Learned estimates of DFT results for possibly hypothetical materials

Compound & Symmetry & Method & Remark & Estimated minimum vertical band gap in the presence of SOC [eV] \\
\hline
Cd$_2$MgP$_2$ & P-3m1 & ML-HSE & - & 1.3 \\
KNdS$_2$O$_8$ & P-1 & ML-r²SCAN & 4f levels left out & 6.2 \\